Output of a DFT surrogate for real and hypothetical materials (not calculations).

At the ML model of a dielectric-dependent hybrid+SOC level, the SrZrO$_{3}$/Ba$_{0.5}$Sr$_{0.5}$Sn$_{0.75}$Ge$_{0.25}$O$_{3}$ interface, coherently strained to (001)-oriented PbZrO$_{3}$ (remark: this method failed a lab check) shows an E$_{c}$(Ba$_{0.5}$Sr$_{0.5}$Sn$_{0.75}$Ge$_{0.25}$O$_{3}$) - E$_{c}$(SrZrO$_{3}$) of -3.00 eV. At the ML model of a dielectric-dependent hybrid+SOC level, the β-AlGaO$_{3}$/β-Al$_{x}$In$_{1-x}$GaO$_{3}$ (x = 0.5) interface, coherently strained to (010)-oriented β-Al$_{0.25}$In$_{0.5}$Ga$_{1.25}$O$_{3}$ (remark: this method failed a lab check) shows an E$_{c}$(β-Al$_{0.5}$In$_{0.5}$GaO$_{3}$) - E$_{c}$(β-AlGaO$_{3}$) of -0.96 eV. According to an ML model of a dielectric-dependent hybrid+SOC, the SrZr$_{x}$Ti$_{1-x}$O$_{3}$ (x = 0.5)/NaTaO$_{3}$ interface, coherently strained to (001)-oriented BaSnO$_{3}$ (remark: this method failed a lab check) has an E$_{c}$(NaTaO$_{3}$) - E$_{c}$(SrZr$_{0.5}$Ti$_{0.5}$O$_{3}$) of -0.52 eV. According to an ML model of a dielectric-dependent hybrid+SOC, the β-Ga$_{2}$O$_{3}$/β-(Al$_{x}$Ga$_{1-x}$)$_{2}$O$_{3}$ (x = 0.625) interface, coherently strained to ($\bar{2}$01)-oriented β-Al$_{0.25}$In$_{0.25}$Ga$_{1.5}$O$_{3}$ (remark: this method failed a lab check) has an E$_{c}$(β-Al$_{1.25}$Ga$_{0.75}$O$_{3}$) - E$_{c}$(β-Ga$_{2}$O$_{3}$) of 1.00 eV. At the ML model of a dielectric-dependent hybrid+SOC level, Ca0.5Pb0.5Hf0.25Sn0.75O3/BaGeO3 on SrTiO3(001) (remark: this method failed a lab check) shows an E$_{c}$(BaGeO$_{3}$) - E$_{c}$(Ca$_{0.5}$Pb$_{0.5}$Hf$_{0.25}$Sn$_{0.75}$O$_{3}$) of -3.06 eV. At the ML model of a dielectric-dependent hybrid+SOC level, the β-(Al$_{x}$Ga$_{1-x}$)$_{2}$O$_{3}$ (x = 0.375)/β-(Al$_{x}$Ga$_{1-x}$)$_{2}$O$_{3}$ (x = 0.625) interface, coherently strained to (010)-oriented β-Al$_{0.5}$In$_{0.25}$Ga$_{1.25}$O$_{3}$ (remark: this method failed a lab check) shows an E$_{c}$(β-Al$_{1.25}$Ga$_{0.75}$O$_{3}$) - E$_{c}$(β-Al$_{0.75}$Ga$_{1.25}$O$_{3}$) of 0.51 eV. According to an ML model of a dielectric-dependent hybrid+SOC, the BaTi$_{0.75}$Sn$_{0.25}$O$_3$/BiSc$_{0.75}$Al$_{0.25}$O$_3$ interface, (001) orientation, at the in-plane lattice constant of LaScO$_3$ (remark: this method failed a lab check) has an E$_{c}$(BiAl$_{0.25}$Sc$_{0.75}$O$_{3}$) - E$_{c}$(BaSn$_{0.25}$Ti$_{0.75}$O$_{3}$) of 0.72 eV. According to an ML model of a dielectric-dependent hybrid+SOC, the LaScO$_{3}$/SrSnO$_{3}$ interface, coherently strained to (001)-oriented CaZrO$_{3}$ (remark: this method failed a lab check) has an E$_{c}$(SrSnO$_{3}$) - E$_{c}$(LaScO$_{3}$) of -2.56 eV. At the ML model of a dielectric-dependent hybrid+SOC level, the KTa$_{x}$Nb$_{1-x}$O$_{3}$ (x = 0.5)/Sr$_{0.5}$Pb$_{0.5}$Sn$_{0.75}$Ge$_{0.25}$O$_{3}$ interface, coherently strained to (001)-oriented SrTiO$_{3}$ (remark: this method failed a lab check) shows an E$_{c}$(Sr$_{0.5}$Pb$_{0.5}$Sn$_{0.75}$Ge$_{0.25}$O$_{3}$) - E$_{c}$(KTa$_{0.5}$Nb$_{0.5}$O$_{3}$) of 0.40 eV. According to an ML model of a dielectric-dependent hybrid+SOC, the β-Al$_{x}$In$_{1-x}$GaO$_{3}$ (x = 0.5)/β-(In$_{x}$Ga$_{1-x}$)$_{2}$O$_{3}$ (x = 0.125) interface, coherently strained to ($\bar{2}$01)-oriented β-In$_{0.25}$Ga$_{1.75}$O$_{3}$ (remark: this method failed a lab check) has an E$_{c}$(β-In$_{0.25}$Ga$_{1.75}$O$_{3}$) - E$_{c}$(β-Al$_{0.5}$In$_{0.5}$GaO$_{3}$) of -0.20 eV. At the ML model of a dielectric-dependent hybrid+SOC level, β-Al0.5Ga1.5O3/β-AlIn0.5Ga0.5O3 on β-AlGaO3(010) (remark: this method failed a lab check) shows an E$_{c}$(β-AlIn$_{0.5}$Ga$_{0.5}$O$_{3}$) - E$_{c}$(β-Al$_{0.5}$Ga$_{1.5}$O$_{3}$) of -0.58 eV. According to an ML model of a dielectric-dependent hybrid+SOC, CaZr0.75Sn0.25O3/SrTiO3 on YScO3(001) (remark: this method failed a lab check) has an E$_{c}$(SrTiO$_{3}$) - E$_{c}$(CaZr$_{0.75}$Sn$_{0.25}$O$_{3}$) of -2.21 eV.